Estimates, from a fitted model

# ML-estimated modulus of rigidity [gigapascals]; ML-estimated atomic volume [Å³]
Mo2YKO8 = 25.7 14.64
Zr0.9Ti0.1C0.82 = 147 13.79
HfBa3Sb5 = 22.5 33.7
Zr3Sb = 47.6 22.4
SrGd2In2O7 = 67 13.92
LaAl0.14Ni4.86 = 60 14.39
K0.8Na0.2F = 18.2 17.69
P213 BiH3 = 7.3 16.18
Zn3LaF9 = 32.9 12.46
V2S2O3 = 24.6 15.52
Mg3Sb1.4925Bi0.4975Se0.0025Te0.0075 = 14.8 26.5
Ba0.42Ni4Sb11Sn = 42.4 22.9
WPd3 = 98 14.56
ZnCdSi2Sb4 = 28.1 28.1
IrRbK2Br7 = 5.7 32.7
W0.3S0.7O2 = 13.3 15.44